Q: What does ML-r²SCAN give for a (0001)-oriented surface of Sr3InGa3O6(AsO4)2 [P321, No. 150]?
A: The ionization potential is 5.8 eV.

Q: What does ML-r²SCAN give for a (0001)-oriented surface of antimony trisulfide (Sb2S3) [R-3c, No. 167]?
A: The ionization potential is 5.1 eV.

Q: What does ML-r²SCAN give for a (111)-oriented surface of silicon dicarbodiimide (Si(CN2)2) [Pn-3m, No. 224]?
A: The ionization potential is 5.7 eV.

Q: What does ML-r²SCAN give for the (131) surface of Na3Cd2NbO6 [C2/m]?
A: The ionization potential is 4.9 eV.

Task: estimate the ML-r2SCAN+rVV10 result for the (100) surface of CsGe3As3 [Pnma].
Answer: ionization potential 3.0 eV

Q: What does ML-r²SCAN give for the (010) surface of SmNbO4 [C2/c] (remark: 4f levels left out)?
A: The ionization potential is 7.5 eV.

Q: What does ML-r²SCAN give for a (421)-oriented surface of Mo2SiO8 [C2, No. 5]?
A: The ionization potential is 8.4 eV.

Task: estimate the ML-r²SCAN result for a (010)-oriented surface of CoPd3O6 [Cmmm, No. 65].
Answer: ionization potential 5.7 eV

Task: estimate the ML-r²SCAN result for a (11-1)-oriented surface of monoclinic strontium metaniobate.
Answer: ionization potential 6.3 eV

Q: What does ML-r²SCAN give for a (310)-oriented surface of LaPu8Te14Cl7O42 [C2/c, No. 15]?
A: The ionization potential is 5.6 eV.

Task: estimate the ML-r²SCAN result for the (102) surface of MgGa2ZrN4 [I-42m].
Answer: ionization potential 4.6 eV

Task: estimate the ML-r2SCAN+rVV10 result for a (2-1-12)-oriented surface of CsSnIO6 [P312, No. 149].
Answer: ionization potential 6.4 eV

Task: estimate the ML-r²SCAN result for a (31-1)-oriented surface of Ce2MnO2Te2 [C2/m, No. 12].
Answer: ionization potential 3.3 eV

Q: What does ML-r²SCAN give for a (01-13)-oriented surface of Sr6CaNiSb4O18 [P-3m1, No. 164]?
A: The ionization potential is 4.9 eV.

Q: What does ML-r²SCAN give for a (102)-oriented surface of ZnIn2GeP4 [I-42m, No. 121]?
A: The ionization potential is 5.4 eV.

Q: What does ML-r²SCAN give for a (20-3)-oriented surface of Y2MnO5 [C2/m, No. 12]?
A: The ionization potential is 5.7 eV.

Task: estimate the ML-r²SCAN result for a (131)-oriented surface of Rb3TlSc2Se6 [C2/m, No. 12].
Answer: ionization potential 4.6 eV

Task: estimate the ML-r²SCAN result for a (0001)-oriented surface of LaInTeO6 [P-31c, No. 163].
Answer: ionization potential 5.2 eV

Task: estimate the ML-r²SCAN result for a (101)-oriented surface of Sr4MgCrSi8B4O28 [Fmm2, No. 42].
Answer: ionization potential 4.1 eV

Q: What does ML-r²SCAN give for a (100)-oriented surface of RbLi3Se2 [C2/m, No. 12]?
A: The ionization potential is 3.8 eV.

Task: estimate the ML-r²SCAN result for a (100)-oriented surface of Ca4Be4Ge19 [I-43m, No. 217].
Answer: ionization potential 4.1 eV

Task: estimate the ML-r²SCAN result for a (103)-oriented surface of K3Sr2TaO6 [Fddd, No. 70].
Answer: ionization potential 3.4 eV

Task: estimate the ML-r²SCAN result for the (111) surface of Y7RhO12 [C2/c].
Answer: ionization potential 4.5 eV

Q: What does ML-r2SCAN+rVV10 give for a (110)-oriented surface of BaSiTe3 [C2221, No. 20]?
A: The ionization potential is 4.9 eV.

Q: What does ML-r²SCAN give for the (100) surface of Na2Ni2MnO6 [C2/m]?
A: The ionization potential is 3.1 eV.

Task: estimate the ML-r²SCAN result for a (110)-oriented surface of RaLaGaO4 [Cmc21, No. 36].
Answer: ionization potential 4.5 eV

Q: What does ML-r²SCAN give for the (001) surface of Mg2PtO3 [Immm]?
A: The ionization potential is 3.7 eV.

Task: estimate the ML-r²SCAN result for a (10-1)-oriented surface of Pa2Sn4O9 [C2/m, No. 12].
Answer: ionization potential 5.2 eV

Q: What does ML-r²SCAN give for the (010) surface of CsK2B6O10I [Cm]?
A: The ionization potential is 5.7 eV.

Task: estimate the ML-r2SCAN+rVV10 result for a (101)-oriented surface of Hf4Zn3SnC2N6 [Cm, No. 8].
Answer: ionization potential 4.4 eV

Q: What does ML-r²SCAN give for the (10-1) surface of C15H10CsNO5 [P21]?
A: The ionization potential is 5.2 eV.

Q: What does ML-r²SCAN give for the (102) surface of PSrO5 [I-4]?
A: The ionization potential is 6.8 eV.